Output of a DFT surrogate

We ran ML-RPBE on a (1 1 2) slab of Pt2Rh3Sn2 (Ibam) and found that its RPBE-calculated carbon adsorption energy ΔE_C* is 1.71 eV. We ran ML-GGA-PBEsol on Ba2Ge3Mg6 (P-62m) and found that its modulus of rigidity is 26.6 GPa. When MgZnNiRh (C2/m) is calculated with ML-r²SCAN, the modulus of rigidity is 63 GPa. We ran ML-r2SCAN with HSE06's shift on ZrYHfOx glass (Zr:Y:Hf = 39:36:25) (remark: a learned potential made the glass; this method failed a lab check) and found that its predicted Tauc gap is 5.27 eV. When a dilute Pd solute in Ir (Fm-3m) is calculated with ML-r²SCAN, the E_sol relative to the pure solute element is 0.63 eV. We ran ML-r2SCAN+rVV10 on AsCa4Se3 (I4/mmm) and found that its ħω_p is 2.34 eV. When BiClCs2Se2 (P-3m1) is calculated with ML-HSE06, the predicted bandgap energy is 2.12 eV. We ran ML-r²SCAN on Zr2Pd on AlP(001) and found that its interfacial energy is -0.02 J/m^2. When amorphous Te71Ni29 oxide is calculated with ML-r2SCAN with HSE06's shift (remark: a learned potential made the glass; this method failed a lab check), the predicted Tauc gap is 3.59 eV. We ran ML-r2SCAN+rVV10 on Mo2S9 (C2/c) and found that its m_h* is 3.6 m₀. When the X1-La2SiO5 (010)/hexagonal MoSe2 (0001) interface is calculated with ML-r2SCAN+rVV10 with HSE06 band edges, the valence band offset of La2SiO5 with respect to MoSe2 is -1.62 eV. We ran ML-HSE06+SOC on a Si0.125Ge0.84375Sn0.03125/In0.1875Ga0.8125As0.625P0.375 heterostructure, (001) orientation, at the in-plane lattice constant of Al0.9375Ga0.0625As (remark: this method failed a lab check) and found that its valence band offset of Si0.125Ge0.84375Sn0.03125 with respect to In0.1875Ga0.8125As0.625P0.375 is 0.65 eV. We ran ML-HSE06+SOC on Al0.625Ga0.375As0.4375P0.5625/AlAs0.9375P0.0625 on Ge(001) (remark: this method failed a lab check) and found that its valence band offset of Al0.625Ga0.375As0.4375P0.5625 with respect to AlAs0.9375P0.0625 is 0.09 eV. When Zr–B glass (16 at.% Zr and 84 at.% B) is calculated with ML-r²SCAN (remark: a learned potential made the glass), the formation energy E_f is -0.28 eV/atom. When a (3 3 2) slab of BGaTi4 (P4/mcc) is calculated with ML-r²SCAN, the work function φ is 4.00 eV. We ran ML-r2SCAN+U on Cs2HfMo3O12 (R32) and found that its predicted bandgap energy is 4.14 eV.